tetragonal Ta₃MnN₂ (space group I4₁/amd, No. 141)
functional: ML-r2SCAN, from the Fermi surface
mean plasma frequency: 2.9 eV

tetragonal SrAl (space group I4₁/amd, No. 141)
functional: ML-r2SCAN meta-GGA
plasma frequency: 2.4 eV

tetragonal Si₈AsP₃Pd₆Au₁₈ (space group P4mm, No. 99)
functional: ML-r2SCAN meta-GGA
plasma frequency: 4.0 eV

Fe6PtSn (space group C2/m)
functional: ML-r2SCAN meta-GGA
plasma frequency: 5.1 eV

HfZr2N (space group R-3m)
functional: ML-r2SCAN meta-GGA
plasma frequency: 3.7 eV

orthorhombic SrAgZn (space group Imm2, No. 44)
functional: ML-r2SCAN meta-GGA
plasma frequency: 4.3 eV

orthorhombic Na₂Zn₆Ga₆Cu₉ (space group F222, No. 22)
functional: ML-r2SCAN meta-GGA
plasma energy in r2SCAN: 4.9 eV

AgSn2Se4 (space group C2/m)
functional: ML-r2SCAN meta-GGA
plasma frequency: 3.2 eV

tetragonal Zr₂VPd (space group P4/mmm, No. 123)
functional: ML-r2SCAN+rVV10
plasma frequency: 3.0 eV

tetragonal YBi₂O₆ (space group I4/mmm, No. 139)
functional: ML-r2SCAN, from the Fermi surface
mean plasma frequency: 3.0 eV

rhombohedral Nb₃Mo₁₃ (space group R3̄m, No. 166)
functional: ML-r2SCAN meta-GGA
plasma frequency: 7.0 eV

hexagonal Hf₁₂Al₅N₁₀ (space group P6̄m2, No. 187)
functional: ML-r2SCAN meta-GGA
plasma energy in r2SCAN: 3.0 eV